Surrogate-model predictions

Formula; Method; Remark; Work of separation [J/m²]
Fd-3m LaRh2 (110)/Pm-3m NbIr3 (100) interface; ML-r2SCAN+rVV10; -; 4.38
P6222 NbGe2(0001) on P63/mmc Os(10-10); ML-r2SCAN+rVV10; -; 4.92
I4_1md NbAs (001)/Pnma Ca2GeO4 (100) interface; ML-r2SCAN+rVV10; this method failed a lab check: work of separation; 1.51
Pbam Y4C5 (110)/P2_1/c ZrO2 (111) interface; ML-r2SCAN+rVV10; this method failed a lab check: work of separation; 1.66
P6_322 Ni3N (10-11)/R-3m RbYS2 (10-14) interface; ML-r2SCAN+rVV10; this method failed a lab check: work of separation; 1.34
Cmcm VB (111)/P2_1/c As2Se3 (010) interface; ML-r2SCAN+rVV10; this method failed a lab check: work of separation; 1.8
Pm-3m LuPd (100)/P-6m2 InSe (0001) interface; ML-r2SCAN+rVV10; this method failed a lab check: work of separation; 2.26
C2/m TaSb2 (10-1)/F-43m BeS (110) interface; ML-r2SCAN+rVV10; this method failed a lab check: work of separation; 0.24